Machine-learning estimates, not calculations

ML-predicted r2SCAN+rVV10 gives MnF2(101) (P4_2/mnm) covered by TiO(001) (C2/m) (remark: this method failed a lab check: work of separation) a work of separation W_sep of 2.03 J m⁻².
ML-predicted r2SCAN+rVV10 predicts that Pm-3m HfIr3(100) on P63/mmc CuAlO2(10-10) (remark: this method failed a lab check: work of separation) has a work of separation W_sep of 2.53 J m⁻².
ML-predicted r2SCAN+rVV10 gives CaH2(100) (Pnma) covered by TiAl3(101) (I4/mmm) (remark: this method failed a lab check: work of separation) a work of separation W_sep of 1.67 J m⁻².
ML-predicted r2SCAN+rVV10 predicts that Co2MnSn(100) (Fm-3m) covered by SrTl(110) (Pm-3m) has a work of separation W_sep of 2.56 J m⁻².
ML-predicted r2SCAN+rVV10 gives NbP(101) (I4_1md) covered by Fe(110) (Im-3m) a work of separation W_sep of 4.07 J m⁻².
ML-predicted r2SCAN+rVV10 predicts that Cr(100) (Im-3m) covered by MoN(10-10) (P6_3mc) has a work of separation W_sep of 3.87 J m⁻².
ML-predicted r2SCAN+rVV10 gives Tm(10-10) (P6_3/mmc) covered by MnPt(001) (P4/mmm) a work of separation W_sep of 3.32 J m⁻².
ML-predicted r2SCAN+rVV10 gives TaS2(0001) (P6_3/mmc) covered by MgAu(100) (Pm-3m) a work of separation W_sep of 2.18 J m⁻².